A fitted model's guesses for known or invented materials.

Task: estimate the ML-r²SCAN, averaged at 300 K, over all directions result for ErAlRuC₂Cl₂O₅ (P1̄).
Answer: average effective mass of holes 16.0 m₀

Q: What does ML-r²SCAN+rVV10 give for GaAlSe₃ (Cmc2₁)?
A: The hole mass is 0.88 m₀.

Task: estimate the ML-DFT (r2SCAN) result for Zn₈TeSe₇ (P4̄m2).
Answer: hole mass 0.64 m₀

Q: What does ML-DFT (r2SCAN) give for CdGaSbO5 (C2/c)?
A: The hole mass is 3.6 m₀.

Q: What does ML-r²SCAN+rVV10 give for Si₁₂H₃₈B₄S₂O₆ (P1̄)?
A: The hole mass is 6.9 m₀.

Task: estimate the ML-r²SCAN+rVV10 result for As (Pm).
Answer: hole mass 0.52 m₀

Task: estimate the ML-r²SCAN+rVV10 result for KCl₄ (C2/m).
Answer: hole mass 3.3 m₀

Q: What does ML-r²SCAN+rVV10 give for Ba2Sc6AgTe12As3 (Cmc21)?
A: The hole mass is 0.58 m₀.

Task: estimate the ML-HSE06 with spin–orbit coupling result for Li₂AsSeS₂ (Pnma).
Answer: hole mass 1.34 m₀

Q: What does ML-DFT (r2SCAN) give for BaCa(CO3)2 (P21/m)?
A: The hole mass is 2.95 m₀.

Q: What does ML-r²SCAN+rVV10 give for C12H8CuN2O4 (C2/c)?
A: The hole mass is 15.2 m₀.

Task: estimate the ML-r²SCAN+U result for TiGeMoO₆ (P1̄).
Answer: hole mass 4.4 m₀

Task: estimate the ML-DFT (r2SCAN) result for CsKLiBiO₃ (P2₁/m).
Answer: hole mass 5.6 m₀

Q: What does ML-DFT (r2SCAN) give for Na₂TiVAg₆S₇ (Cc)?
A: The hole mass is 3.9 m₀.

Q: What does ML-r²SCAN+rVV10 give for C₆H₈N₄S (P2₁/c)?
A: The hole mass is 6.7 m₀.

Task: estimate the ML-r²SCAN+rVV10 result for Na₃LaAc₂S₆ (P4₁2₁2).
Answer: hole mass 2.01 m₀

Q: What does ML-DFT (r2SCAN) give for MgGe₂O₅ (C2/c)?
A: The hole mass is 3.12 m₀.

Q: What does ML-DFT (r2SCAN) give for Ba₄SrPd₅O₁₅ (R3̄m)?
A: The hole mass is 4.7 m₀.

Task: estimate the ML-DFT (r2SCAN) result for TiMgIrGa (F-43m).
Answer: hole mass 0.85 m₀

Q: What does ML-r²SCAN+rVV10 give for P3N3I3F3 (Cmc21)?
A: The hole mass is 2.70 m₀.

Q: What does ML-r²SCAN+rVV10 give for Li24B3As3(PO4)8 (P321)?
A: The hole mass is 3.8 m₀.

Q: What does ML-DFT (r2SCAN) give for Ag2ScGaS4 (I-4)?
A: The hole mass is 2.53 m₀.

Q: What does ML-DFT (r2SCAN) give for CsGaH4 (R3)?
A: The hole mass is 4.1 m₀.

Task: estimate the ML-DFT (r2SCAN) result for Na₃Sb₂ScS₆ (C2/m).
Answer: hole mass 0.57 m₀

Q: What does ML-r²SCAN+rVV10 give for MnSn₂S₂Cl₂ (C2/m)?
A: The hole mass is 0.93 m₀.

Task: estimate the ML-r²SCAN+rVV10, without spin-orbit coupling, averaged at 300 K, over all directions result for Ba2SrMgCd2Mo2O12 (P-3c1).
Answer: average effective mass of holes 2.47 m₀

Q: What does ML-DFT (r2SCAN) give for Gd₄O₄Se₃ (Amm2)?
A: The hole mass is 0.63 m₀.

Task: estimate the ML-r²SCAN+rVV10 result for Ag2OsCl6 (R-3).
Answer: hole mass 3.3 m₀

Task: estimate the ML-r²SCAN+rVV10 result for HgAg₂(CO₃)₂ (P3̄).
Answer: hole mass 3.13 m₀

Q: What does ML-r²SCAN+rVV10 give for Ca₃GeTe₄ (Pmn2₁)?
A: The hole mass is 0.80 m₀.

Q: What does ML-r²SCAN+rVV10 give for Rb₂Ba₂US₆ (C2/m)?
A: The hole mass is 2.55 m₀.

Task: estimate the ML-r²SCAN+U result for Rb₃HTe₂O₈ (Pmna).
Answer: hole mass 15.8 m₀